compound; space group; theory; hole effective mass m_p* [m₀]
NaLiBWF12; P-1; ML-r2SCAN+U+rVV10; 25.9